Estimates for ideal, clean interfaces

When orthorhombic SrSi<sub>6</sub>N<sub>8</sub>(100) deposited on cubic SrTe(100) is calculated with surrogate r2SCAN+rVV10, the work of separation is 1.3 J/m². We ran surrogate r2SCAN+rVV10 on tetragonal Pd<sub>4</sub>S(110) deposited on B1 HoS(100) and found that its work of separation is 2.5 J/m². We ran surrogate r2SCAN+rVV10 on thortveitite-type In<sub>2</sub>Si<sub>2</sub>O<sub>7</sub>(010) deposited on NaCl-type KH(110) and found that its work of separation is 1.5 J/m². We ran surrogate r2SCAN+rVV10 on cubic PtP<sub>2</sub>(110) deposited on half-Heusler LiAlSi(110) and found that its work of separation is 2.4 J/m². When tetragonal MoSi<sub>2</sub>(101) deposited on rhombohedral Sb<sub>2</sub>Te<sub>2</sub>Se(0001) is calculated with surrogate r2SCAN+rVV10 (remark: this method failed a lab check: work of separation), the work of separation is 0.7 J/m². We ran surrogate r2SCAN+rVV10 on MgCu2-type ScNi<sub>2</sub>(111) deposited on bct In(101) and found that its work of separation is 2.7 J/m². We ran surrogate r2SCAN+rVV10 on tetragonal Ta<sub>2</sub>Ni(110) deposited on tetragonal Ba<sub>2</sub>SnO<sub>4</sub>(001) (remark: this method failed a lab check: work of separation) and found that its work of separation is 2 J/m². We ran surrogate r2SCAN+rVV10 on cubic CuI(110) deposited on cubic BaTe(100) and found that its work of separation is 0.3 J/m². When rhombohedral Bi(01-12) deposited on hexagonal BeO(11-20) is calculated with surrogate r2SCAN+rVV10 (remark: this method failed a lab check: work of separation), the work of separation is 0.3 J/m². When orthorhombic RuB<sub>2</sub>(110) deposited on orthorhombic Sr<sub>2</sub>Ta<sub>2</sub>O<sub>7</sub>(010) is calculated with surrogate r2SCAN+rVV10 (remark: this method failed a lab check: work of separation), the work of separation is 1.2 J/m². We ran surrogate r2SCAN+rVV10 on hexagonal Nb<sub>4</sub>AlC<sub>3</sub>(0001) deposited on orthorhombic YFeO<sub>3</sub>(110) (remark: this method failed a lab check: work of separation) and found that its work of separation is 3 J/m². When monoclinic Ta<sub>2</sub>O<sub>5</sub>(110) deposited on enargite-type Cu<sub>3</sub>PSe<sub>4</sub>(010) is calculated with surrogate r2SCAN+rVV10, the work of separation is 0.5 J/m².